Formula & Space group & Functional & Formation enthalpy [eV atom⁻¹] \\
\hline
CuCr2O6(OH)2 & P21/c & ML-r2SCAN+U+rVV10 & -1.3 \\
Ce1 F6 Tl3 & C2/m & ML-r2SCAN+U & -2.9 \\